Rh (111)/monolayer MoSi2N4 by ML-r2SCAN+rVV10 => unrelaxed work of separation W_sep 0.5 J/m^2
Pt21Pd7Na4 [P63/mmc, hexagonal] by ML-r2SCAN meta-GGA => shear modulus of elasticity 64 GPa